{"formula": "amorphous Si76Ba19B5 oxide", "xc": "ML-r²SCAN+rVV10", "remark": "a learned potential made the glass", "volumetric mass density [g/cc]": 3.00}
{"formula": "orthorhombic Ca₃B₂N₄", "sg": "Cmce", "xc": "ML-r²SCAN", "κ_L (avg., isotopically pure, 300 K, r2SCAN-BTE) [W/m-K]": 3.19}
{"formula": "triclinic C₁₂H₁₄O₂", "sg": "P-1", "xc": "ML-r²SCAN+rVV10", "hole effective mass [m_e]": 6.0}
{"formula": "KTaNbTlO7", "sg": "Imma", "xc": "ML-r²SCAN", "hole effective mass [m_e]": 2.21}
{"formula": "C40 NbGe₂(0001) on hexagonal InGaO₃(0001)", "xc": "ML-r²SCAN+rVV10 with HSE06 band edges", "remark": "this method failed a lab check", "Schottky barrier height for electrons [eV]": -0.04}
{"formula": "rhombohedral Mg₃CaCl₈", "sg": "R-3m", "xc": "ML-r²SCAN+U+rVV10", "hole effective mass [m_e]": 2.24}
{"formula": "Ruddlesden-Popper Ca₃Ti₂O₇(100) on cubic Ge(100)", "xc": "ML-r²SCAN+rVV10 with HSE06 band edges", "valence band discontinuity ΔE_v (positive if higher in the film) [eV]": -3.85}
{"formula": "rhombohedral AgP₃Se₆", "sg": "R3", "xc": "ML-HSE06 with spin–orbit coupling", "hole effective mass [m_e]": 1.20}
{"formula": "glassy Ca–Hf–O (24.5 at.% Ca, 17 at.% Hf and 58.5 at.% O)", "xc": "ML-r²SCAN+rVV10", "remark": "a learned potential made the glass", "energy of formation [eV per atom]": -3.45}
{"formula": "ScSbS3", "sg": "P21/m", "xc": "ML-r²SCAN and r²SCAN+rVV10", "total (electronic + ionic) dielectric constant": 19.0}
{"formula": "triclinic SnV₃O₈", "sg": "P1", "case": "(2-10)-oriented surface", "xc": "ML-r²SCAN+U", "surface energy per unit area [J m-2]": 0.91}
{"formula": "monoclinic AgAuO₂", "sg": "P2₁/c", "xc": "ML-r²SCAN", "κ_L (avg., isotopically pure, 300 K, r2SCAN-BTE) [W/m-K]": 6.6}
{"formula": "tetragonal YV₂InO₈", "sg": "P-4n2", "xc": "ML-r²SCAN+U, with HSE06's ε∞", "total (electronic + ionic) dielectric constant": 13.0}
{"formula": "glassy Hf–La–Ti–O (19.7 at.% Hf, 14.7 at.% La, 1.4 at.% Ti and 64.2 at.% O)", "xc": "ML-r²SCAN+rVV10", "remark": "a learned potential made the glass", "volumetric mass density [g/cc]": 7.81}
{"formula": "monolayer GeS on Sb(01-12)", "xc": "ML-r²SCAN+rVV10", "unrelaxed work of separation W_sep [J m-2]": 0.40}
{"formula": "orthorhombic SrAs₁₀", "sg": "Cmc2₁", "case": "(110)-oriented surface, from the bulk band edges", "xc": "ML-r²SCAN", "ionization potential (IP) [eV]": 4.90}
{"formula": "tetragonal CaFeSiB₃", "sg": "I4/mmm", "case": "Si and Fe on each other's sites, charge: 0", "xc": "ML-r²SCAN", "defect formation energy E_form of a closely spaced antisite pair [eV]": 2.30}
{"formula": "trigonal Sr₄MnHfO₈", "sg": "P31m", "xc": "ML-r²SCAN+U", "hole effective mass [m_e]": 3.9}
{"formula": "glassy B–Si–Ba–La–O (13.4 at.% B, 12.2 at.% Si, 8.6 at.% Ba, 5.1 at.% La and 60.7 at.% O)", "xc": "ML-r²SCAN+rVV10", "remark": "a learned potential made the glass", "energy of formation [eV per atom]": -3.07}
{"formula": "Mg2TeS", "sg": "R3m", "case": "Te on Mg's site, in the growth that favours it most", "xc": "ML-r²SCAN with HSE06 band edges", "remark": "further charges may be stable", "defect formation energy E^f for a mid-gap Fermi level [eV]": 2.28}
{"formula": "In₀.₃₇₅Ga₀.₆₂₅As₀.₈₁₂₅Sb₀.₁₈₇₅/Al₀.₀₆₂₅Ga₀.₉₃₇₅As₀.₀₆₂₅Sb₀.₉₃₇₅ heterojunction, (001) orientation, at the in-plane lattice constant of In₀.₈₇₅Al₀.₁₂₅As", "xc": "ML-HSE06 with spin–orbit coupling", "remark": "this method failed a lab check", "conduction band discontinuity ΔE_c (positive if higher in the second layer) [eV]": 0.75}
{"formula": "tetragonal Ba₄NpN₅", "sg": "I4", "case": "(110)-oriented surface", "xc": "ML-r²SCAN", "surface energy per unit area [J m-2]": 0.50}
{"formula": "triclinic Fe₅W₃O₂₀", "sg": "P1", "case": "neutral vacant O site, O-rich", "xc": "ML-r²SCAN+U", "ΔE_f [eV]": -0.04}
{"formula": "orthorhombic Lu₂ZrO₅", "sg": "Cmcm", "xc": "ML-r²SCAN, quasi-harmonic to first order", "r²SCAN orientation-averaged coefficient of linear thermal expansion at 300 K [10⁻⁶/K]": 3.8}